Estimates for ideal, clean interfaces

Nb3Au(100)/V3Ge(100) interface by estimated r2SCAN+rVV10 → ideal work of separation 4.21 J m-2
FePt(001)/YbIn(110) interface by estimated r2SCAN+rVV10 → ideal work of separation 2.94 J m-2
Pt(001) on Ga2O3(010) (β-gallia structure) by estimated r2SCAN+rVV10 (remark: this method failed a lab check: a work of adhesion's change between two substrates) → ideal work of separation 1.97 J m-2
NbSi2(10-10)/YbIn(110) interface by estimated r2SCAN+rVV10 → ideal work of separation 2.41 J m-2
YbSi2(10-11)/SrNb4O6(001) interface by estimated r2SCAN+rVV10 → ideal work of separation 0.98 J m-2
Au(001) bonded to calcite-type CaCO3(10−14) by estimated r2SCAN+rVV10 (remark: this method failed a lab check: a work of adhesion's change between two substrates) → ideal work of separation 0.57 J m-2
Pm-3m Ti3InN(111) on P63/mmc Ti3AlC2(0001) by estimated r2SCAN+rVV10 → ideal work of separation 4.65 J m-2
Fm-3m ZrC(100) on Fm-3m TiC(100) by estimated r2SCAN+rVV10 → ideal work of separation 2.04 J m-2
R-3m CsICl2(10-11) on Pnnm RuSb2(110) by estimated r2SCAN+rVV10 → ideal work of separation 1.13 J m-2
R-3m RbLuO2(10-14) on P42/mnm GeO2(110) by estimated r2SCAN+rVV10 → ideal work of separation 0.91 J m-2
I-42d ZnSnAs2(110) on Fm-3m CaS(100) by estimated r2SCAN+rVV10 → ideal work of separation 0.51 J m-2
ScSe(100)/MgTe(10-10) interface by estimated r2SCAN+rVV10 (remark: this method failed a lab check: work of separation) → ideal work of separation 0.5 J m-2